A fitted model's guesses for real and hypothetical materials (not first-principles results):

With ML-r²SCAN+rVV10, we obtain for ML SnS$_{2}$/Cu(111) a unrelaxed work of separation of 2.0 J/m².

With ML-r²SCAN+rVV10, we obtain for ML BiOCl/CuZn(110) a unrelaxed work of separation of 0.3 J/m².

Calculations on monolayer WS2 on IrTe2 with ML-r²SCAN+rVV10 yield a unrelaxed work of separation of 0.3 J/m².

With ML-r²SCAN+rVV10, we obtain for ML MoSi$_{2}$N$_{4}$/Al(110) a unrelaxed work of separation of 0.3 J/m².

With ML-r²SCAN+rVV10, we obtain for ML SnS/ZrTe$_{2}$ a unrelaxed work of separation of 0.3 J/m².

Calculations on ML HfS$_{2}$/Mg(0001) with ML-r²SCAN+rVV10 yield a unrelaxed work of separation of 0.7 J/m².

With ML-r²SCAN+rVV10, we obtain for ML Sb$_{2}$Te$_{3}$/TaC(100) a unrelaxed work of separation of 0.7 J/m².

Calculations on monolayer GaSe on TiC(100) with ML-r²SCAN+rVV10 yield a unrelaxed work of separation of 0.4 J/m².

With ML-r²SCAN+rVV10, we obtain for ML antimonene/TiC(100) a unrelaxed work of separation of 0.6 J/m².

With ML-r²SCAN+rVV10, we obtain for ML ZrNCl/ZrSiSe a unrelaxed work of separation of 0.2 J/m².

With ML-r²SCAN+rVV10, we obtain for monolayer BiOBr on Ru(11-20) a unrelaxed work of separation of 0.8 J/m².

Calculations on ML HfSe$_{2}$/IrTe$_{2}$ with ML-r²SCAN+rVV10 yield a unrelaxed work of separation of 0.3 J/m².

With ML-r²SCAN+rVV10, we obtain for monolayer SnO on HfTe2 a unrelaxed work of separation of 0.2 J/m².

With ML-r²SCAN+rVV10, we obtain for monolayer PbI2 on CuZn(110) a unrelaxed work of separation of 0.3 J/m².

Calculations on ML WSe$_{2}$/Au(110) with ML-r²SCAN+rVV10 yield a unrelaxed work of separation of 0.8 J/m².

Calculations on ML BiOI/Pd(100) with ML-r²SCAN+rVV10 yield a unrelaxed work of separation of 1.1 J/m².

With ML-r²SCAN+rVV10, we obtain for ML MoSe$_{2}$/MoSi$_{2}$(110) a unrelaxed work of separation of 0.8 J/m².

Calculations on monolayer ZrSe2 on In(101) with ML-r²SCAN+rVV10 yield a unrelaxed work of separation of 0.6 J/m².

With ML-r²SCAN+rVV10, we obtain for monolayer MoS2 on NiAl(110) a unrelaxed work of separation of 0.8 J/m².

Calculations on ML SnSe$_{2}$/Pt(111) with ML-r²SCAN+rVV10 yield a unrelaxed work of separation of 1.9 J/m².

Calculations on ML GeS/NiAl(110) with ML-r²SCAN+rVV10 yield a unrelaxed work of separation of 1.3 J/m².

Calculations on monolayer Bi2Se3 on Ag(111) with ML-r²SCAN+rVV10 yield a unrelaxed work of separation of 0.8 J/m².

With ML-r²SCAN+rVV10, we obtain for monolayer PtSe2 on Au(111) a unrelaxed work of separation of 0.8 J/m².

With ML-r²SCAN+rVV10, we obtain for ML PtTe$_{2}$/1T-TaSe$_{2}$ a unrelaxed work of separation of 0.3 J/m².